Output of a DFT surrogate for possibly hypothetical materials (not simulated directly)

Task: estimate the ML-r²SCAN+rVV10 result for melt-quenched amorphous (ZrO$_2$)$_{0.765}$(Li$_2$O)$_{0.235}$ (remark: a learned potential made the glass).
Answer: formation energy -3.34 eV/atom

Task: estimate the ML-r²SCAN result for Ni$_9$Sc$_2$Ti (P4/mmm, no. 123).
Answer: bulk modulus 178 GPa

Task: estimate the ML-HSE06 result for SrRu2GeSi (I4mm).
Answer: predicted band gap 0.00 eV

Task: estimate the ML-HSE06 result for antisite Ga on the Zn sublattice in GaZn$_2$AgSe$_4$ (I-42m, no. 121) (remark: further charges may be stable).
Answer: transition level above valence band (+1/0) 1.84 eV